Properties predicted by machine learning for real and hypothetical materials (not simulated directly).

When SmCo₂B₂ (I4/mmm, #139) is calculated with ML-r2SCAN+rVV10 (remark: 4f levels left out), the predicted band gap is 0.0 eV. When AlMn on amorphous Al2O3 is calculated with ML-DFT (r2SCAN) (remark: a learned potential made the glass; this method failed a lab check), the Φ_m,eff is 3.7 eV. We ran ML-r2SCAN+rVV10 on Mg₃₂TeSe₂₅S₆ (P6̄m2, #187) and found that its bulk modulus is 68 GPa. We ran ML-r2SCAN+rVV10 with HSE06 band edges on monoclinic LaNbO₄(221̄)/monoclinic BiVO₄(111̄), fit 3 and found that its valence band lineup (LaNbO₄ measured from BiVO₄) is -0.7 eV. When Cu on Ba's site in BaCu2O2 (I41/amd) (in the growth that favours it most) is calculated with ML-r2SCAN with HSE06 band edges (remark: further charges may be stable), the ΔH_f (E_F = E_VBM + E_g/2) is 0.6 eV. When a (101)-oriented BiInO₄ surface (P4̄2₁m, #113) is calculated with ML-DFT (r2SCAN), the surface energy is 1.1 J/m². When Ca2MnPtO6 (F222) is calculated with ML-r2SCAN+U, the shear elastic modulus is 66 GPa. We ran ML-r2SCAN+rVV10 on Mg₂GeSiAs₄ (I4̄, #82) (remark: without LO-TO splitting) and found that its highest phonon wavenumber at q = 0 (without LO–TO splitting) is 377 cm⁻¹. We ran ML-DFT (r2SCAN) on Y36VW5O72 (P-1) (remark: without LO-TO splitting) and found that its highest phonon wavenumber at q = 0 (without LO–TO splitting) is 766 cm⁻¹. When the Hf impurity in Ni at T = 400 K is calculated with ML-DFT (r2SCAN), the grain-boundary segregation free energy ΔG_seg is -0.9 eV. When EuP₃O₉ (Cc, #9) is calculated with ML-DFT (r2SCAN), the electron effective mass is 30 m_e. When Nb2Pd8Pt (C2/m) is calculated with ML-DFT (r2SCAN), the shear elastic modulus is 73 GPa. When Sc2Ge2O7 (Fd-3m) is calculated with ML-hybrid DFT (HSE06), the high-frequency relative permittivity is 4.1. When Mg₂La deposited on diamond(110) is calculated with ML-DFT (r2SCAN), the interfacial energy per unit area (γ_int) is 3.3 J/m². When SrBiTiO₃F₃ (Pc, #7) is calculated with ML-r2SCAN+rVV10, the effective mass of holes is 2.8 m_e. When a (100)-oriented La₂Rh₄Pb₃ surface (Cmce, #64) is calculated with ML-DFT (r2SCAN), the surface energy is 1.0 J/m².